None of the values below was calculated or measured; each is a machine-learned estimate of what the named method would yield. Some random noise has been added.

With the estimated HSE06 functional, the capture energy (drop in energy on adding one neutral interstitial to the neutral cluster) for a dopant-vacancy complex of composition SeV in diamond cubic silicon (#227) after capturing an interstitial Fe atom works out to 3.37 eV.
The estimated r²SCAN value of the segregation energy (final minus initial energy as the dopant leaves the semiconductor interior for the best interface site) for an extra F atom between lattice sites at the Si(100) face beneath a layer of PtGe (MnP type) (remark: an idealized interface) is -1.12 eV.
The E_bind for neutral pair from neutral constituents (isolated defects minus complex) obtained with estimated HSE06 for a F substitutional neighboring a Na interstitial in silicon-I is 2.22 eV.
In the case of the TiIr/Si(100) interface with an interstitial Fe atom (remark: an idealized interface), the bulk-to-interface segregation energy from estimated r²SCAN is -2.5 eV.
Estimated r²SCAN interfacial work of separation (both surfaces relaxed, impurity retained by the one that binds it more strongly) for the Pt(001)/RuO2(100) interface with F at a coverage of 0.82 ML (remark: not checked against measurements): 1.3 J m⁻².
